Surrogate-model predictions

4H-SiC (P63mc), Si at a C site beside a Mg atom occupying a Si site
functional: ML-HSE06
binding energy in the neutral charge state: 1.42 eV